Surrogate-model predictions

Compound; Symmetry; Case; Theory; Remark; Result
HfO2; Pca21; Lu on Hf's site next to Re on Hf's site; ML-hybrid DFT (HSE06); shallow levels aren't counted; acceptor ionization energy (0/-) 4.06 eV
alpha-quartz SiO2; P3221; C on Si's site next to interstitial vanadium (V, which isn't a vacancy); ML-predicted hybrid DFT (HSE06); shallow levels aren't counted; acceptor ionization energy (0/-) 6.18 eV
4H-SiC; P63mc; Be on Si's site next to Ga on C's site; estimated hybrid DFT (HSE06); shallow levels aren't counted; transition level ε(+/0) measured from the VBM 0.73 eV
ordered Hf0.5Zr0.5O2; Pc; Y atom occupying a Zr lattice site next to a native O interstitial, ordered alloy phase; ML-hybrid DFT (HSE06); shallow levels aren't counted; transition level ε(+/-) measured from the VBM 1.15 eV